Estimates, from a fitted model

# ML-estimated average volume per atom [Å³]; ML-estimated point of fusion [K]; ML-estimated Debye characteristic temperature [kelvins]
Zr6TaAl9SiIr = 17.66, 2000, 419
MoSF4 = 17.14, 410, 189
C6H6V2FeO7 = 11.35, 760, 383
Pa-3 RuO0.1S1.85 = 14.52, 1800, 536
monoclinic Nd3H2OsO6 (No. 11) = 13.03, 1700, 332
MoBaSeO6 = 15.38, 1200, 270
tetragonal MnZrGe (No. 129) = 16.60, 1900, 413
CuTiO3 = 10.98, 1700, 451
CrGa2H24C6N2 = 9.54, 410, 303
Sn2Ba5As6 = 32.5, 1400, 212
SnLa2Se5 = 25.6, 1600, 236
La2RbTi2S2O5 = 17.45, 1800, 344
C5I3F2O2 = 20.5, 490, 147
Ti2RbPSe10 = 26.6, 890, 170
MnTa6Na3B6 = 13.70, 2100, 394
Zr0.04Ti0.96 = 17.84, 1800, 389
V6Mg7H4O24 = 11.14, 1300, 555
FO5SSnV = 14.32, 900, 296
NaLaAs2H4CO7 = 12.41, 810, 318
Cs2BSb2 = 40.0, 860, 118
tetragonal ZrLuSi (No. 129) = 21.3, 2200, 306
Sc3Ge5 = 18.25, 1400, 386
monoclinic TmCsSCl2O3 (No. 14) = 23.7, 940, 184
Cu3LaC8N10 = 16.40, 670, 252